Surrogate-model predictions

estimated r²SCAN+rVV10 predicts that orthorhombic HfSi(210) covered by tetragonal NbP(103) has a work of separation of 2.55 J/m². estimated r²SCAN+rVV10 predicts that cubic CaS(100) covered by cubic Fe(111) (remark: this method failed a lab check: work of separation) has a work of separation of 0.83 J/m². estimated r²SCAN+rVV10 gives orthorhombic YGe(010) covered by hexagonal MoC(10-11) a work of separation of 3.35 J/m². estimated r²SCAN+rVV10 gives orthorhombic Ag2SO4(001) covered by trigonal Ti2O(10-10) (remark: this method failed a lab check: work of separation) a work of separation of 3.41 J/m². estimated r²SCAN+rVV10 gives tetragonal Ba2OTe(001) covered by monoclinic AsS2(100) a work of separation of 0.44 J/m². estimated r²SCAN+rVV10 predicts that the Ni(111)/LaScO3(100) (orthorhombic perovskite structure) interface (remark: this method failed a lab check: a work of adhesion's change between two substrates) has a work of separation of 1.57 J/m². estimated r²SCAN+rVV10 predicts that perovskite KMgH3(110) covered by cubic SrMg(111) (remark: this method failed a lab check: work of separation) has a work of separation of 0.71 J/m². estimated r²SCAN+rVV10 predicts that P63/mmc MnAs(10-10) on P-6m2 TaN(10-11) has a work of separation of 2.53 J/m². estimated r²SCAN+rVV10 predicts that cubic ScF3(110) covered by bcc Nb(111) (remark: this method failed a lab check: work of separation) has a work of separation of 1.23 J/m². estimated r²SCAN+rVV10 predicts that P21/c HfO2(10-1) on Fm-3m RbBr(100) has a work of separation of 0.42 J/m². estimated r²SCAN+rVV10 gives tetragonal InGaAs2(001) [zincblende (100)] covered by C49 ZrSi2(010) (remark: this method failed a lab check: work of separation) a work of separation of 2.11 J/m². estimated r²SCAN+rVV10 predicts that R-3m PtTe(0001) on Fm-3m Au(111) has a work of separation of 1.14 J/m². estimated r²SCAN+rVV10 gives cubic YMg(100) covered by cubic CoSi2(111) a work of separation of 3.34 J/m². estimated r²SCAN+rVV10 gives orthorhombic Sr2SnS4(100) covered by cubic Nb3Pt(110) (remark: this method failed a lab check: work of separation) a work of separation of 2.71 J/m². estimated r²SCAN+rVV10 gives cubic CoSi2(111) covered by trigonal Ti3O(0001) a work of separation of 4.42 J/m². estimated r²SCAN+rVV10 gives cubic MgSe2(110) covered by chalcopyrite CuInTe2(001) a work of separation of 0.84 J/m². estimated r²SCAN+rVV10 predicts that I4/m Zr5Te4(110) on P6/mmm LaCu2(10-10) has a work of separation of 1.52 J/m². estimated r²SCAN+rVV10 predicts that cubic KCl(100) covered by cubic YPd3(100) (remark: this method failed a lab check: work of separation) has a work of separation of 0.45 J/m². estimated r²SCAN+rVV10 gives tetragonal AgAlSe2(110) covered by monazite-type LaVO4(010) a work of separation of 0.97 J/m². estimated r²SCAN+rVV10 predicts that rhombohedral RbHoO2(10-14) covered by tetragonal BaTe3(100) has a work of separation of 0.42 J/m². estimated r²SCAN+rVV10 predicts that orthorhombic HfGeTe4(010) covered by cubic Mg2Ge(110) has a work of separation of 0.47 J/m². estimated r²SCAN+rVV10 predicts that SiO2(101) (I-42d) covered by monoclinic ZnV2O6(10-1) has a work of separation of 2.06 J/m². estimated r²SCAN+rVV10 gives rhombohedral NdAlO3(10-14) covered by bcc Cr(110) (remark: this method failed a lab check: work of separation) a work of separation of 2.15 J/m². estimated r²SCAN+rVV10 predicts that P63/mmc Lu(10-11) on P-3m1 SrMg2N2(0001) (remark: this method failed a lab check: work of separation) has a work of separation of 1.95 J/m².